These calculated values have been blurred a little, so none is exact.

Within approximate HSE, the (0/2-) thermodynamic transition level above the valence band edge for a scandium–hydrogen defect pair (Sc<sub>Hf</sub>–H<sub>i</sub>) in ferroelectric orthorhombic hafnia comes to about 4.2 eV.
In this work, the lowest energy found at a separation of 3.23 Å relative to the nearest-neighbor pair (charge state 0) for an aluminum–oxygen defect pair (Al<sub>Si</sub>–O<sub>N</sub>) in sinoite (disilicon dinitride oxide) at the approximate r²SCAN level is about 0.59 eV.
Applied to Na migration by the interstitial mechanism in HfO2 (P21/c, monoclinic, charge +1), approximate r²SCAN gives the upper limit on E<sub>mig</sub> for 3D diffusion as about 3.12 eV.
Within approximate HSE, the complex binding energy (neutral pair from neutral constituents, positive = bound) for a gallium–fluorine defect pair (Ga<sub>Ge</sub>–F<sub>i</sub>) in α-germanium comes to 0.56 eV.
